These calculated values have been blurred a little, so none is exact.

Approximate r2SCAN (VASP, relaxed) predicts the segregation energy relative to the bulk for In for Si in plane 1 (site 1, with 1 Ti and 4 Si as neighbours) at a contact of amorphous Ti0.50Si0.50 on Si, sample 10 to be about -0.9 eV.
The short answer is that the approximate HSE06 + SOC segregation energy relative to the bulk for the Ga-doped a-Ti<sub>0.50</sub>(Si,Ge)0.50/Si<sub>0.5</sub>Ge<sub>0.5</sub> contact stack (wide sample 4, dopant occupying Ge site 15 in the film, next to 5 Ti, 2 Ge and 2 Si) is -0.6 eV.
Method: approximate HSE06 + SOC; property: segregation energy relative to the bulk; structure: substitutional Al on Si site 5 (6 Ti and 3 Si neighbors) in the film of the amorphous Ti<sub>0.50</sub>Si<sub>0.50</sub>/Si contact (sample 2); value: about -0.7 eV.
The segregation energy relative to the bulk that approximate r2SCAN (VASP, relaxed, force limit: 0.01) assigns to substitutional Se on Si site 3 (4 Ti and 2 Si neighbors) in layer 1 of the a-Ti<sub>0.50</sub>Si<sub>0.50</sub>/Si interface (sample 14) is about -1.28 eV.
The short answer is that the approximate r2SCAN (Ansatz, on VASP's structure) segregation energy relative to the bulk for P substituting for Si in atomic plane 2 of the interface between amorphous Ti<sub>0.50</sub>(Si,Ge)0.50 and Si<sub>0.5</sub>Ge<sub>0.5</sub> (site 1, 4 Si nearest neighbours, sample 3) is -1.02 eV.
For C_Ge in the film at the a-Ti<sub>0.50</sub>(Si,Ge)0.50/Si<sub>0.5</sub>Ge<sub>0.5</sub> interface (sample 17, site 1, neighbors: 3 Ge, 1 Si), the approximate r2SCAN (VASP, relaxed, k points: 4) segregation energy relative to the bulk is 0.30 eV.
For the segregation energy relative to the bulk of substitutional As on Si site 7 (2 Ti and 4 Si neighbours) in plane 2 of the a-Ti<sub>0.50</sub>Si<sub>0.50</sub>/Si contact (wide sample 1), approximate r2SCAN (Ansatz, on VASP's structure) yields about -0.61 eV.
